# ML estimates for known or invented materials (not calculations)

## Ti$_{4}$NbCd$_{2}$ in I4/mcm
ML-r2SCAN results
elastic constant (C12): 71 GPa